Rough figures, taken from calculations and perturbed at random

approximate HSE06 run on α-quartz SiO2, boron substituting for silicon paired with carbon at a silicon site (remark: the host may rearrange around B_Si–C_Si(+1)) finished: +1/0 level relative to the VBM = 1.05 eV
approximate HSE06 run on α-Al2O3, Ge_Al substitution paired with a vacancy on the aluminum site (remark: Ge_Al–v_Al(+2) can rearrange into a lower defect; the host may rearrange around Ge_Al–v_Al(+2); Ge_Al–v_Al can rearrange into a lower defect) finished: +2/+1 level, VBM-referenced = 0.35 eV
approximate HSE06 run on monoclinic ZrO2, La on Zr's site next to interstitial F (remark: La_Zr–F_i(+1) can rearrange into a lower defect; the host may rearrange around La_Zr–F_i(+1); a lower state of La_Zr–F_i(+1) may be missing; the host may rearrange around La_Zr–F_i(0)) finished: energy of the +1/0 transition above the valence band top = 0.68 eV
approximate HSE06 run on o-HfO2 (space group Pca21), substitutional Al on the Hf sublattice paired with a N_O substitution finished: ε(+3/+1) referenced to the valence band edge = 2.12 eV
approximate HSE06 run on wurtzite AlN, first-neighbour pair formed by one Y atom in place of a host Al atom and N at an interstitial site finished: +2/+1 level, VBM-referenced = -0.2 eV
approximate HSE06 run on hexagonal La2O3, substitutional carbon on the oxygen sublattice finished: thermodynamic charge transition level (-1/-2) from the valence band = 4.02 eV
approximate HSE06 run on 4H-SiC (space group P63mc), Si vacancy beside F in place of one C atom finished: +2/+1 level, VBM-referenced = 1.2 eV
approximate HSE06 run on zinc-blende GaAs, vacancy on the Ga site beside Si replacing an As atom (remark: Si_As–v_Ga(0) can rearrange into a lower defect; Si_As–v_Ga can rearrange into a lower defect) finished: energy of the 0/-2 transition above the valence band top = 0.2 eV
approximate HSE06 run on Hf0.5Zr0.5O2 in hafnia's polar orthorhombic form, with Hf and Zr in alternate (001) planes, Mg on the Hf site next to Sc on the Hf site (remark: the host may rearrange around Mg_Hf–Sc_Hf(+1); the host may rearrange around Mg_Hf–Sc_Hf(0)) finished: +1/0 thermodynamic level (from VBM) = 0.67 eV
approximate HSE06 run on β-Ga2O3, Cl_O-Li_Ga pair finished: transition level above valence band (0/-1) = 0.81 eV
approximate HSE06 run on diamond, nearest-neighbor pair of substitutional arsenic on the carbon sublattice and an aluminum atom occupying a carbon site finished: transition level above valence band (+1/0) = 0.86 eV
approximate HSE06 run on bixbyite In2O3 (space group Ia-3), nearest-neighbour configuration of the In vacancy and W on the In sublattice (remark: the host may rearrange around W_In–v_In(+3)) finished: thermodynamic charge transition level (+3/0) from the valence band = 1.16 eV
approximate HSE06 run on wurtzite GaN, nearest-neighbour pair of the Si_Ga substitutional defect and the N monovacancy finished: E(+1/0) − E_VBM = 2.5 eV
approximate HSE06 run on hafnon (HfSiO4), complex of a single O vacancy and one Al atom in place of a host Si atom at nearest-neighbour separation finished: ε(-2/-3) referenced to the valence band edge = 7.38 eV
approximate HSE06 run on β-Si3N4, complex of P at a Si site and substitutional Si on the N sublattice (remark: some electrons of P_Si–Si_N(-3) may be the host's own; some electrons of P_Si–Si_N(-4) may be the host's own; P_Si–Si_N(-4) may not be converged; P_Si–Si_N can rearrange into a lower defect; the host may rearrange around P_Si–Si_N(-4)) finished: transition level above valence band (-3/-4) = 5.27 eV